A fitted model's guesses (not calculations).

We ran ML-r²SCAN on NiRhPt2 (P4/mmm, no. 123) and found that its bulk resistivity at room temperature is 6.8 μΩ cm.
We ran ML-PBEsol + spin-orbit coupling on Li7CoAu16 (P63mc) and found that its bulk resistivity at room temperature is 24.6 μΩ cm.
We ran ML-r²SCAN on Ca8InGa2CoRh3 (C2, no. 5) and found that its bulk resistivity at room temperature is 70 μΩ cm.
When La3Pd4P4 (Immm, no. 71) is calculated with ML-r²SCAN, the bulk resistivity at room temperature is 83 μΩ cm.
We ran ML-r²SCAN on Zr3AsN (Cmcm, no. 63) and found that its bulk resistivity at room temperature is 47 μΩ cm.
We ran ML-r²SCAN on MnAu6Ga (C2/m) and found that its bulk resistivity at room temperature is 14.8 μΩ cm.
We ran ML-r²SCAN on ordered Hf2.5Ti0.5In2 (P4/mmm, no. 123) and found that its bulk resistivity at room temperature is 33.0 μΩ cm.
We ran ML-PBEsol + spin-orbit coupling on Ag6Ge5Te8Au2 (R-3m) and found that its bulk resistivity at room temperature is 68 μΩ cm.
When LaIrIn2 (Cmcm, no. 63) is calculated with ML-PBEsol + spin-orbit coupling, the bulk resistivity at room temperature is 48 μΩ cm.
When Nb3MoPdSe10 (P-6m2) is calculated with ML-r²SCAN, the bulk resistivity at room temperature is 126 μΩ cm.
We ran ML-r²SCAN on U3Sb2Te (P-3m1, no. 164) and found that its bulk resistivity at room temperature is 45.8 μΩ cm.
We ran ML-PBEsol + spin-orbit coupling on Zr9Sc6Cu2Au3 (R3m, no. 160) and found that its bulk resistivity at room temperature is 128 μΩ cm.
We ran ML-r²SCAN on Pd4Ga (I4/m, no. 87) and found that its bulk resistivity at room temperature is 8.5 μΩ cm.
When Sr2IrCu3Sn4 (P-4m2, no. 115) is calculated with ML-r²SCAN, the bulk resistivity at room temperature is 22.7 μΩ cm.
When Mn2PdN (R-3m, no. 166) is calculated with ML-PBEsol, the bulk resistivity at room temperature is 47 μΩ cm.
When Zr3ScNb2Al7Cu5 (P-6, no. 174) is calculated with ML-r²SCAN, the bulk resistivity at room temperature is 47 μΩ cm.